Surrogate-model predictions

[ML-estimated HSE06] monoclinic HfO2, N–N defect pair (N_i–N_i): pair binding energy (N_i³⁻ + N_i³⁻ ⇌ (N_i–N_i)⁶⁻, positive if bound) = -1.05 eV